Source of all values: a machine-learned model estimating the named method's output, not calculations or measurements. Some random noise has been added.

In ML-estimated r2SCAN, the relaxed separation work associated with the Pb(111)-on-Ta-ended 211 MAX-type Ta2AlC(0001) interface carrying 0.43 ML of C (remark: not checked against measurements) is 1.5 J/m².
Applied to the vacancy-centred TeBeV cluster in Ge (Fd-3m), ML-estimated HSE06 gives the full dissociation energy (cost of separating the cluster into a vacancy and individual dopants, all neutral) as 3.1 eV.
Entry for Pt(111) on MgO(110) (rock salt structure) with an amount of N equivalent to 0.31 ML where the two meet (remark: not checked against measurements): ML-estimated r2SCAN relaxed separation work = about 0.8 J/m².
This section concerns substitutional N at the boundary between Ge(110) and a film of ZrRh3 (remark: an idealized interface), whose segregation energy per atom (most stable interface position minus a position inside the semiconductor) in ML-estimated r2SCAN is -1.92 eV.
We report the ML-estimated r2SCAN relaxed adhesion energy (work per area to split the interface, minimized over which surface keeps the impurity) for a layer of W(110) on a substrate of V2C(111) (ζ-Fe2N structure) with S at a coverage of 0.38 ML sandwiched between them (remark: not checked against measurements) as about 1.8 J/m².
Modelling N at a site normally held by O and the Au_Be substitutional defect on neighbouring sites in BeO with ML-estimated HSE06, one finds that the association energy (energy released on pairing, with all species neutral) is 2.6 eV.
